The ML-estimated band gap exhibited by HoTl3Te3 is 0.8 electron volts.
Panel (b): ScAgSiS4, room-temperature ML-estimated E_g 2.34 electronvolts.
In Al0.71Ga0.29P the ML-estimated band gap is 2.4 electron-volts at room temperature.
Here we consider Mo3Ni4C4I4O12, which has an ML-estimated band gap of 2.77 eV.